crystal & space group & theory & result \\
\hline
Y-Ni-Zn compound Y$_{2}$Ni$_{5}$Zn$_{12}$ & P-6m2, #187 & ML-r2SCAN meta-GGA & ħω_p 4.07 eV \\
Ca-Cr-Al compound CaCrAl$_{11}$ & C2/m, #12 & ML-r2SCAN meta-GGA & ħω_p 4.06 eV \\
Sc2CaAg6 & P6/mmm & ML-r2SCAN meta-GGA & ħω_p 4.75 eV \\
CaMgTaGePt$_{4}$ & P6$_{2}$22, #180 & ML-r2SCAN meta-GGA & ħω_p 2.93 eV \\
Sr-Zn-Sn compound Sr$_{6}$Zn$_{2}$Sn & Immm, #71 & ML-r2SCAN meta-GGA & ħω_p 1.76 eV \\
Mg-Zn-Al compound Mg$_{3}$Zn$_{9}$Al$_{2}$ & Immm, #71 & ML-r2SCAN meta-GGA & ħω_p 6.61 eV \\
Mg2MnTiP4 & P2/m & ML-r2SCAN meta-GGA & ħω_p 2.74 eV \\
Ru-Ga compound Ru$_{5}$Ga & C2/m, #12 & ML-r2SCAN, from the Fermi surface & average plasma frequency ω$_{p}$ 4.47 eV \\
samarium vanadium silicide (SmV$_{2}$Si$_{2}$) & I4/mmm, #139 & ML-r2SCAN meta-GGA & ħω_p 3.18 eV \\
Cr2As2C & R-3m & ML-r2SCAN meta-GGA & ħω_p 3.38 eV \\
Ba2Mg9Al3 & C2/c & ML-r2SCAN meta-GGA & ħω_p 2.83 eV \\
Zr-Zn-Ni-Pd compound ZrZn$_{2}$NiPd$_{8}$ & I4/mcm, #140 & ML-r2SCAN meta-GGA & ħω_p 3.29 eV \\
Ta-Ti-Ru compound Ta$_{6}$TiRu & Cmmm, #65 & ML-r2SCAN meta-GGA & ħω_p 5.07 eV \\
Ca-Ir-Al compound Ca$_{6}$Ir$_{7}$Al$_{16}$ & Fm-3m, #225 & ML-r2SCAN meta-GGA & ħω_p 2.37 eV \\
MoNi12 & Im-3 & ML-r2SCAN meta-GGA & ħω_p 2.87 eV \\
Tl3Cr2USe6 & C2/m & ML-r2SCAN+rVV10 & ħω_p 0.96 eV \\